Approximate values from a learned model for possibly hypothetical materials (not first-principles results)

Task: estimate the ML-r²SCAN+rVV10 result for glassy BaO–ZrO2 (75 mol% BaO, 25 mol% ZrO2) (remark: a learned potential made the glass).
Answer: mass per unit volume 5.38 g cm⁻³

Task: estimate the ML-r²SCAN+rVV10 with HSE06 band edges result for monolayer HfSe2 on Bi(0001) (remark: this method failed a lab check).
Answer: ΦBn 0.19 eV

Task: estimate the ML-PBEsol with spin–orbit coupling result for LaGeSe in I4/mmm.
Answer: room-temperature resistivity 40.9 μΩ cm

Q: What does ML-r²SCAN+rVV10 give for ZrSn3 in Cmcm, No. 63?
A: The compression modulus is 81 GPa.

Task: estimate the ML-r²SCAN+rVV10 result for monolayer ZrNCl on Ir(111).
Answer: rigid work of separation 0.38 J m-2

Q: What does ML-r²SCAN+D4 give for the (0001) facet of Nd2Se3 in R-3m, No. 166 (remark: 4f levels left out)?
A: The ionization potential is 6.89 eV.

Q: What does ML-r²SCAN+U and HSE06 give for MoO(OH) in P2/c, No. 13?
A: The total (electronic + ionic) dielectric constant is 8.7.

Q: What does ML-HSE06 give for the (121) surface of YMgInS4 in Imma (from the bulk band edges)?
A: The ionization potential is 6.63 eV.

Q: What does ML-r2SCAN give for the V_O^0 defect in GdYO2 in P6_3/mmc, No. 194 (μ_O at the O-rich limit)?
A: The E_form is 6.87 eV.

Task: estimate the ML-r2SCAN result for PrAuSn in P63mc.
Answer: intraband plasma frequency 1.41 eV

Task: estimate the ML-r²SCAN+rVV10 with HSE06 band edges result for the CoAl(111)/GaF3(10-14) contact (remark: this method failed a lab check).
Answer: ΦBn 1.69 eV

Q: What does ML-r2SCAN give for HfTi5Si4NiPd in I-4m2, No. 119?
A: The room-temperature resistivity is 73 μΩ cm.

Task: estimate the ML-r²SCAN+U result for Y5Nb2O12 in C2/m, No. 12.
Answer: electron effective mass 4.6 m0

Q: What does ML-r2SCAN give for Pu2NiPt3 in P1, No. 1?
A: The room-temperature resistivity is 69 μΩ cm.

Task: estimate the ML-r2SCAN result for β-V4As3.
Answer: room-temperature resistivity 118 μΩ cm

Task: estimate the ML-r²SCAN+rVV10 with HSE06 band edges result for the ZnTiO3(0001)/Cu(001) interface.
Answer: ΦBn 1.83 eV